Mg2Zn4Te3S3 [P4/n] by ML-r²SCAN+rVV10 -> E$_{ZPE}$ 32.9 meV atom⁻¹